Machine-learning estimates, not calculations

ML-r2SCAN+rVV10 predicts that Ti$_2$O(10$\bar{1}$0)/SmRh(100) has an ideal work of separation of 4.73 J m-2. ML-r2SCAN+rVV10 predicts that BaBiO$_3$(10$\bar{1}$)/cubic C(110) has an ideal work of separation of 2.26 J m-2. ML-r2SCAN+rVV10 predicts that Pm-3m NdB6(111) on Fm-3m Au(100) has an ideal work of separation of 1.93 J m-2. ML-r2SCAN+rVV10 predicts that tetragonal ZrO$_2$(001)/Ag$_2$O$_3$(010) has an ideal work of separation of 1.96 J m-2. ML-r2SCAN+rVV10 predicts that ErNiSb(110)/hexagonal BN(0001) has an ideal work of separation of 0.43 J m-2. ML-r2SCAN+rVV10 gives Si(111)/rhombohedral InSe(0001) an ideal work of separation of 0.96 J m-2. ML-r2SCAN+rVV10 gives BeTe(110)/BaAu$_2$P$_4$(001) an ideal work of separation of 0.55 J m-2. ML-r2SCAN+rVV10 predicts that Fm-3m Ni(100) on Fd-3m Bi2Ir2O7(111) has an ideal work of separation of 2.69 J m-2.